The following values are all machine-learning estimates of the named functional's results, rather than calculations or measurements. Some random noise has been added.

For reference, the surrogate HSE06 hybrid DFT defect-defect binding energy for carbon substituting for S paired with palladium occupying one Mo site at nearest-neighbour distance in MoS₂ monolayer (remark: all defects neutral) is about 2.0 eV.
Surrogate HSE06 hybrid DFT binding energy E$_{b}$ (neutral pair from neutral constituents, positive if bound) for the (P$_{\mathrm{Al}}$–Au$_{\mathrm{i}}$) defect complex in rhombohedral perovskite AlLaO$_{3}$: 3.3 eV.
For the (Hf_i–W_Zn) defect complex in zinc-blende ZnSe (F-43m), the pairing energy for neutral pair from neutral constituents (positive means attraction) at the surrogate HSE06 hybrid DFT level of theory is 1.77 eV.
The binding energy (drop in energy from two distant neutral defects to one neutral pair) for the F_S substitutional defect in the first coordination shell of substitutional tellurium on the S site in MoS₂ monolayer, according to surrogate HSE06 hybrid DFT, is 0.56 eV.
For reference, the surrogate HSE06 hybrid DFT association energy (energy cost of separating the pair) for neutral defects for Se on O's site next to interstitial Au in anatase TiO2 (I41/amd) is 0.63 eV.
The binding energy of the complex for neutral pair from neutral constituents (energy cost of separating the pair) that surrogate HSE06 hybrid DFT assigns to the Sb(O)-Ta(i) complex in rutile tin(IV) oxide (P42/mnm, no. 136) is about 0.62 eV.
For the Au(Hf)-Nb(Hf) associate in o-hafnia (Pca2_1), we find the surrogate HSE06 hybrid DFT complex binding energy (neutral pair from neutral constituents, energy cost of separating the pair) to be 4.0 eV.
The predicted Eb for neutral defects (positive = bound) for As on Ge's site next to interstitial Cl in rutile GeO2 (P42/mnm), using surrogate HSE06 hybrid DFT, is 2.05 eV.
The binding energy (neutral defects, energy released on pairing) for a chromium–titanium defect pair (Crᵢ–Tiᵢ) in zircon (ZrSiO₄), according to surrogate HSE06 hybrid DFT, is 0.78 eV.
Within surrogate HSE06 hybrid DFT, the pairing energy (neutral defects, energy cost of separating the pair) for H on O's site next to interstitial W in theta-Al2O3 (C2/m) comes to 2.3 eV.
The entry for Cr on Cu's site next to Sb on O's site in Cu2O (Pn-3m) records the surrogate HSE06 hybrid DFT E_b (neutral pair from neutral constituents, positive = bound) as about 1.3 eV.
Our surrogate HSE06 hybrid DFT estimate of the binding energy (cost of moving the two defects far apart, all species neutral) for the nearest-neighbour pair of substitutional platinum on the Mo site and germanium substituting for Mo in MoSe₂ monolayer is 1.1 eV.
The surrogate HSE06 hybrid DFT prediction for the binding energy (positive if they attract) (between neutral defects) of the B–Si complex (B(Be)–Si(O)) in bromellite (BeO) is about 4.3 eV.
The surrogate HSE06 hybrid DFT pair binding energy for neutral defects (positive = bound) for Sb on O's site next to Se on O's site in rutile SnO2 (P42/mnm) is 0.0 eV.
